Machine-learning estimates, not calculations

crystal, theory, remark, work of separation [J/m²]
Bi(0001) on ZrSi2(001) (C49 structure), ML-predicted r2SCAN+rVV10, "this method has passed no lab check, and failed one on pairs that react", 0.79